Estimates for ideal, clean interfaces

We ran ML-r2SCAN+rVV10 on hexagonal manganese bismuth (10-10) on a cubic titanium nitride (100) substrate and found that its ideal work of separation is 0.7 J m-2.